Approximate values from a learned model for materials that may not exist (not first-principles results).

Calculations on YScI6 in C2 with ML-r2SCAN meta-GGA (remark: without LO-TO splitting) yield a highest optical phonon frequency at Γ of 227 cm-1.
Calculations on O incorporated on the Cl sublattice in Rb2PtCl6 (rubidium hexachloroplatinate) in Fm-3m with ML-HSE06 hybrid DFT (remark: further charges may be stable) yield an ε(+/0) − E_v of 0.48 eV.
Calculations on SrHfO3/LaScO3 on NdGaO3(001) with an ML model of a dielectric-dependent hybrid with spin–orbit coupling (remark: this method failed a lab check) yield a conduction-band offset (LaScO3 minus SrHfO3) of 0.40 eV.
With ML-r2SCAN meta-GGA, we obtain for NiPPt2 in Pbcn an α_V/3 at 300 K of 10.6 ×10⁻⁶ K⁻¹.
With an ML model of the study of adsorption in HSE06 (starting from r2SCAN's structures), we obtain for the (118) surface of Mg3Al4Si3As9P in I41/amd an E_ads(O) from HSE06 of -0.37 eV.
With ML-r2SCAN with HSE06 band edges, we obtain for K incorporated on the Ba sublattice in BaBi2O6 in P-31m (remark: further charges may be stable) an ε(+/0) − E_v of 0.88 eV.
With ML-r2SCAN+rVV10, we obtain for the 1L-SnS2/ZrSiS interface a work of adhesion W_adh for rigid separation of 0.24 J/m^2.
Calculations on amorphous Zr52Sb48 oxide with an ML model of a learned potential yield a ρ of 4.74 g/cm^3.
With ML-HSE06 hybrid DFT, we obtain for the (010) surface of O11Sc4Ta2 in P-1 (from the bulk band edges) an E_vac − E_VBM of 7.88 eV.
With ML-r2SCAN+U+rVV10, we obtain for CsI20Mg2Sn2V5 in P-1 a hole eff. mass of 5.1 m0.
Calculations on tetragonal SrHCl(001) deposited on tetragonal CuInS2(110) with ML-r2SCAN+rVV10 (remark: this method failed a lab check) yield a work of separation W_sep of 0.29 J/m^2.
With ML-r2SCAN on a learned potential's paths, we obtain for Cu vacancy hopping in CuSe4W in P-1 (ion charge: 2, path: the easiest) a migration energy of 1.06 eV.
With ML-r2SCAN+rVV10, we obtain for Ga2O6PtSi in Pc an estimated E_g of 1.31 eV.
With ML-r2SCAN+rVV10, we obtain for MAX-phase V2GaC(0001) deposited on 1T-PdTe2(0001) (remark: this method failed a lab check) a work of separation W_sep of 2.88 J/m^2.
With ML-r2SCAN+U, we obtain for MgO11P2Sb2 in Cmce (remark: without LO-TO splitting) a highest optical phonon frequency at Γ of 1166 cm-1.
With ML-r2SCAN+rVV10 with HSE06 band edges, we obtain for P6/mmm ZrB2(10-11) on Fm-3m SrS(100) (remark: this method failed a lab check) an n-type Schottky barrier height of 0.72 eV.
With ML-r2SCAN+U, we obtain for the (01-12) surface of ordered Ge0.5Sn0.5F3 in R-3 (from the bulk band edges) an E_vac − E_VBM of 7.96 eV.
With ML-HSE06 hybrid DFT, we obtain for As incorporated on the S sublattice in AlPS4 (aluminum thiophosphate) in P-42c (remark: further charges may be stable) an ε(+/0) − E_v of 0.93 eV.
Calculations on the (001) surface of Ti3AgAu2Al3 in Cmcm with ML-r2SCAN meta-GGA yield a workfunction of 4.28 eV.
With ML-r2SCAN+rVV10 with HSE06 band edges, we obtain for Mo(110) on a paratellurite-structured TeO2(100) substrate an n-type Schottky barrier height of 1.99 eV.
With ML-r2SCAN meta-GGA, we obtain for the (0001) surface of Au3Ti in P6_3/mmc a surface energy σ of 1.19 J/m^2.
Calculations on Ge32Sb36Se32 glass (at.%) with ML-r2SCAN+rVV10 (remark: a learned potential made the glass) yield a ρ of 5.37 g/cm^3.
Calculations on TiN(001) on a HfO2(001) (baddeleyite type) substrate with ML-r2SCAN+rVV10 with HSE06 band edges yield an n-type Schottky barrier height of 1.23 eV.
With ML-r2SCAN+rVV10, we obtain for SiO2–Ga2O3 glass (74.2 mol% SiO2, 25.8 mol% Ga2O3) (remark: a learned potential made the glass) a formation energy per atom of -2.55 eV atom⁻¹.